Estimates from a network trained on simulations for real and hypothetical materials (not calculations)

Cd2KCsSb2 (P-3m1) by ML-r2SCAN+rVV10 => hole effective mass m_p* 0.30 mₑ
C22H26Cl2N6Pd (P-1) by ML-r2SCAN+rVV10 => hole effective mass m_p* 18 mₑ
CsRbNaLiZrO4 (P-1) by ML-r2SCAN+rVV10 => hole effective mass m_p* 9 mₑ
SrFrAsS4 (P21/m) by ML-r2SCAN+rVV10 => hole effective mass m_p* 1.3 mₑ
Li3InV2O8 (C2/m) by ML-r2SCAN => hole effective mass m_p* 2.7 mₑ
C2H3Cl3GaN (Pnma) by ML-r2SCAN+rVV10 => hole effective mass m_p* 7 mₑ
KTlSnF6 (P-31c) by ML-r2SCAN => hole effective mass m_p* 1.9 mₑ
La3RbCCl6 (C2/m) by ML-r2SCAN+rVV10 => hole effective mass m_p* 3 mₑ
AuScCaPo2Se (Cmcm) by ML-r2SCAN+rVV10 => hole effective mass m_p* 0.3 mₑ
Rb2AgInBr4 (P2/m) by ML-r2SCAN+rVV10 => hole effective mass m_p* 1.7 mₑ
Fe3NiBiO7 (Aem2) by ML-r2SCAN+U => hole effective mass m_p* 2.8 mₑ
Cu2InVS4 (Pmm2) by ML-r2SCAN => hole effective mass m_p* 1.5 mₑ
CrPtSbO6 (P42nm) by ML-r2SCAN+U => hole effective mass m_p* 8 mₑ
Si2Ag4Te4SeS (Cmc21) by ML-HSE06 with spin-orbit coupling where it matters, averaged at 300 K, over all directions => direction-averaged hole mass from HSE06 0.7 mₑ
Sn8PtSrBa6O24 (Amm2) by ML-r2SCAN => hole effective mass m_p* 3 mₑ
Hg4Zn4H5O4F (I41/amd) by ML-r2SCAN+rVV10 => hole effective mass m_p* 1.3 mₑ